Output of a DFT surrogate for possibly hypothetical materials (not calculations):

We ran ML-r²SCAN on orthorhombic TbZn2 (Cmcm) and found that its C33 is 126 GPa.
We ran ML-r²SCAN on Ca4HfN4 (P-1) and found that its C33 is 148 GPa.
When orthorhombic NbAsSe (Immm) is calculated with ML-r²SCAN, the C33 is 231 GPa.
When Li2PtSn2 (I41/amd) is calculated with ML-r²SCAN, the C33 is 108 GPa.